LiGe4Pt8Pb3 in Pm, (011) surface | ML-r2SCAN+rVV10 | work function 4.34 eV
Tb7YNb7VCo8 in C2/m, (10-1) face | ML-r2SCAN meta-GGA | work function 3.14 eV
Ac5Sn4 in Cmce, (111) face | ML-r2SCAN meta-GGA | work function 3.03 eV
KMg4Al5 in Cmcm, (010) surface | ML-DFT (PBEsol) | work function 2.89 eV
ErZn2Co2IrPt10 in Amm2, (110) face | ML-r2SCAN meta-GGA | work function 4.94 eV
VFe2Ni5 in Fmm2, (111) face | ML-r2SCAN meta-GGA | work function 4.47 eV
Pd5AuH2 in P-3m1, (01-12) face | ML-r2SCAN+rVV10 | work function 5.15 eV
ErFeGe8 in P-6, (10-10) surface | ML-r2SCAN meta-GGA | work function 4.34 eV